Within ML-r2SCAN+rVV10, amorphous Si53B30Li17 oxide (remark: a learned potential made the glass) is found to have a density of 2.2 g/cm³. Within ML-HSE06 + spin-orbit coupling, the junction between InGaAs (In fraction 0.125) and In0.1875Al0.4375Ga0.375As0.8125P0.1875 (substrate: GaAs(001)) (remark: this method failed a lab check) is found to have an electron barrier from the first layer into the second of 0.4 eV.